# Learned estimates of DFT results for real and hypothetical materials (not simulated directly)

Calculations on non-crystalline indium boron silicon oxide (In<sub>0.39</sub>B<sub>0.38</sub>Si<sub>0.23</sub>O<sub>1.615</sub>) with ML-r²SCAN (remark: a learned potential made the glass) yield a static dielectric constant of 8.3.
With ML-r2SCAN+rVV10, we obtain for amorphous Cu87Hf13 oxide (remark: a learned potential made the glass) a Young's modulus of 85 GPa.